These calculated values have been blurred a little, so none is exact

With approximate HSE06, we obtain for a vacant Y site next to a H interstitial in cubic Y2O3 [Ia-3] (remark: the host may rearrange around v_Y–H_i(+1)) a transition level above valence band (+1/-2) of 1.99 eV. With approximate HSE06, we obtain for a V_O vacancy in bixbyite Sc2O3 a transition level above valence band (+2/+1) of 3.96 eV. Calculations on substitutional As on the C site and substitutional Al on the C site side by side in C [Fd-3m] with approximate HSE06 (remark: at or just beyond a band edge in HSE06) yield a ε(0/-2) above the valence band maximum of 5.34 eV. Calculations on a B atom occupying a Ga site paired with Mn at a Ga site in hexagonal GaN with approximate HSE06 yield an energy of the +1/0 transition above the valence band top of 0.74 eV. With approximate HSE06, we obtain for a F interstitial beside a N_O substitution in m-HfO2 (remark: N_O–F_i(+2) can rearrange into a lower defect; the host may rearrange around N_O–F_i(+2); N_O–F_i(0) can rearrange into a lower defect; N_O–F_i can rearrange into a lower defect) a ε(+2/0) referenced to the valence band edge of 2.05 eV. Calculations on fluorine substituting for oxygen paired with phosphorus at a silicon site in α-quartz SiO2 with approximate HSE06 yield a transition level above valence band (0/-2) of 7.6 eV. Calculations on Ge on Si's site next to interstitial Cu in diamond cubic Si [Fd-3m] with approximate HSE06 yield a location of ε(+1/0) above the valence band edge of 1.24 eV. Calculations on the 1NN complex of the Y-on-Hf substitution with La on the Zr sublattice in HfZrO4 [Pc] (an ordered alloy) with approximate HSE06 yield a 0/-2 level, VBM-referenced of 0.79 eV. With approximate HSE06, we obtain for a complex of interstitial O and substitutional Hf on the Zr site at nearest-neighbour separation in monoclinic ZrO2 a transition level for +2/0 relative to the VBM of 0.49 eV. Calculations on a vacant Al site beside C substituting for N in wurtzite AlN [P63mc] with approximate HSE06 (remark: C_N–v_Al(+3) can rearrange into a lower defect; C_N–v_Al(+3) may not be converged; C_N–v_Al(+2) can rearrange into a lower defect; C_N–v_Al(+2) may not be converged; C_N–v_Al can rearrange into a lower defect) yield a +3/+2 level relative to the VBM of 1.68 eV. Calculations on a vacancy on the S site beside a missing S atom in molybdenite (MoS2) [P63/mmc] with approximate HSE06 yield a ε(0/-1) − E_V of 0.56 eV. With approximate HSE06, we obtain for the Ga-on-Si substitution adjacent to substitutional Mg on the Si site in 4H-SiC a E(0/-1) − E_VBM of 0.73 eV. Calculations on one Si atom in place of a host Al atom and Mg on the Al sublattice on neighbouring sites in rhombohedral perovskite LaAlO3 with approximate HSE06 yield a transition level above valence band (+1/0) of -0.08 eV. With approximate HSE06, we obtain for the Ag_Zn-V_Zn pair in B4 ZnO a (-2/-3) level measured from the valence band maximum of 2.36 eV. With approximate HSE06, we obtain for O on N's site in Si2N2O [Cmc21] a (+1/-1) level measured from the valence band maximum of 4.28 eV. Calculations on Cl on Se's site next to Cl on Se's site in 2H-WSe2 with approximate HSE06 yield an energy of the 0/-1 transition above the valence band top of 1.41 eV. With approximate HSE06, we obtain for Ti on Ga's site next to interstitial O in β-Ga2O3 a E(+2/+1) − E_VBM of 0.87 eV. With approximate HSE06, we obtain for the nearest-neighbour pair of N at a site normally held by O and Ti occupying one Hf site in zircon-type HfSiO4 a +3/+2 thermodynamic level (from VBM) of 1.31 eV. With approximate HSE06, we obtain for a nearest-neighbor pair of nitrogen replacing an oxygen atom and a calcium atom occupying an aluminum site in alpha-Al2O3 [R-3c] a 0/-1 level relative to the VBM of 1.98 eV. With approximate HSE06, we obtain for F on the O sublattice and substitutional Li on the Be site on neighbouring sites in wurtzite BeO a +1/0 ionization level above the VBM of 0.47 eV. Calculations on a Mg_Cu substitution paired with substitutional magnesium on the copper sublattice in cuprite (Cu2O) with approximate HSE06 (remark: the host may rearrange around Mg_Cu–Mg_Cu(0)) yield a thermodynamic charge transition level (+2/0) from the valence band of 0.55 eV. Calculations on B vacancy in bulk hexagonal BN with approximate HSE06 (remark: v_B can rearrange into a lower defect) yield a transition level above valence band (-1/-2) of 3.87 eV. With approximate HSE06, we obtain for the nearest-neighbour pair of one Ga atom in place of a host As atom and Si substituting for As in zinc-blende GaAs a -2/-3 level relative to the VBM of 1.41 eV. With approximate HSE06, we obtain for a vacancy of O next to a vacancy of O in zircon-type ZrSiO4 a position of the -2/-3 level above the VBM of 6.14 eV.